Task: estimate the ML-r²SCAN result for YNb (space group P4/nmm).
Answer: bulk elastic modulus 67 GPa